To the reader: each result here is what a machine-learned model estimates the named functional would give, not a calculation or measurement. Some random noise has been added.

The estimated HSE06 hybrid DFT data give the Eb (energy cost of separating the pair) for neutral defects for a pair made of vanadium at an interstitial site and an indium substitutional on silicon in disilicon dinitride oxide (Cmc2_1) as about 4.90 eV.
The predicted binding energy E_b (neutral pair from neutral constituents, isolated defects minus complex) for the Crᵢ-Sb_O associate in α-quartz germania, using estimated HSE06 hybrid DFT, is 2.76 eV.
In the estimated HSE06 hybrid DFT description of Ba substituting for Zr next to Co in an interstitial position (Ba_Zr–Co_i) in HZO (Pc, an ordered alloy), the binding energy (positive if they attract) (between neutral defects) is 5.73 eV.
[estimated HSE06 hybrid DFT] The pairing energy (isolated neutral defects minus neutral pair, positive if bound) for the 1NN complex of an added Ti atom on top of the layer with substitutional H on the S site in MoS2 monolayer is 2.3 eV.
With estimated HSE06 hybrid DFT, the complex binding energy for neutral defects (> 0 is attractive) for Au on Ti's site next to Sb on O's site in tetragonal SrTiO3 (I4/mcm) is 4.0 eV.
Result for the complex formed by a Zn vacancy defect and a Bi atom occupying a S lattice site in cubic zinc(II) sulfide, estimated HSE06 hybrid DFT level, pairing energy (neutral pair from neutral constituents, energy released on pairing): about 2.2 eV.
For Mn on C's site next to Y on C's site in cubic diamond (C), estimated HSE06 hybrid DFT gives the pair binding energy for neutral defects (positive means attraction) as 3.0 eV.
The estimated HSE06 hybrid DFT value of the E_bind (positive = bound) for neutral defects for a vacancy–Hf defect pair (V_O–Hf_i) in ferroelectric orthorhombic HfO2 is 0.6 eV.
The estimated HSE06 hybrid DFT data give the binding energy E_b (positive if bound) for neutral defects for Li on Si's site next to Zn on Zr's site in ZrSiO4 (I41/amd) as about 0.0 eV.
Estimated binding energy of the complex (neutral defects, isolated defects minus complex) for H on As's site next to Zr on B's site in cubic BAs (F-43m) (estimated HSE06 hybrid DFT): about 4.6 eV.
